Estimates from a network trained on simulations for materials that may not exist

Crystal & Symmetry & Method & ρ(300 K) [μΩ·cm] \\
\hline
Ru-Au-Al compound Ru$_2$AuAl$_3$ & Cmmm & ML-r²SCAN & 7 \\